Estimates from a network trained on simulations for known or invented materials (not simulated directly):

Cu1 S2 Y1 in Pnma, No. 62 was studied in ML-r2SCANh, where its E_form equals -1.67 eV per atom.

NbBe2 in Fd-3m was studied in ML-r²SCAN, where its E_form equals -0.23 eV per atom.